* (112) SrIrSb₃ surface (I4mm): ML-DFT-r2SCAN WF 4.1 eV
* Bi₄Se₃ (0001) deposited on AgCd₂GaS₄ (100), lattice match 2: ML-r²SCAN+rVV10 (remark: this method failed a lab check) work of separation 0.3 J/m²
* single-layer α-In₂Se₃ (tetrahedral indium down) contacted by nickel (100): ML-r²SCAN+rVV10 with HSE06 band edges (remark: this method failed a lab check) electron injection barrier 0.2 eV
* EuAl3(PrO3)4 (C2): ML-DFT-HSE06 high-frequency dielectric constant 4.1
* CdCaW₂O₈ (I4̄m2): ML-DFT-r2SCAN high-frequency dielectric constant 3.4
* CsDyHgTe₃ (Cmcm): ML-DFT-HSE06 (remark: 4f levels left out) estimated energy gap 1.7 eV
* lithium nitride (112̄0)/barium thiosilicate (010) (Ama2) heterointerface, lattice match 2: ML-r²SCAN+rVV10 with HSE06 band edges valence band offset of the film with respect to the substrate 2.3 eV
* CrO2 (Pbca): ML-r²SCAN+U+rVV10 E_f -2.0 eV atom⁻¹
* P63mc InN(10-10) on P213 OsSi(110): ML-r²SCAN+rVV10 with HSE06 band edges valence band offset of the film with respect to the substrate -1.4 eV
* MgHf₂O₅ (Cmcm), V_Hf center: ML-r²SCAN with HSE06 band edges (remark: further charges may be stable) (+/0) defect level above the top of the valence band 1.3 eV
* SrHfO3 (Pnma), F on O's site: ML-r²SCAN with HSE06 band edges (remark: further charges may be stable) (+/0) defect level above the top of the valence band 5.8 eV
* Gd3YTa12O36 (Cm), (010) surface: ML-DFT-r2SCAN ionisation energy 6.7 eV
* Sr₃Ti₂O₇ (I4/mmm): ML-DFT-r2SCAN high-frequency dielectric constant 4.9
* single-layer α-In₂Se₃ (tetrahedral indium down) contacted by 1T-TaS₂: ML-r²SCAN+rVV10 with HSE06 band edges (remark: this method failed a lab check) electron injection barrier 1.1 eV
* (001) Mo₅SiN₂ surface (I4/mcm): ML-DFT-r2SCAN surface energy σ 2.1 J/m²
* (101̄2) YPd₂Al surface (P6₃/mmc): ML-DFT-PBEsol surface energy σ 1.5 J/m²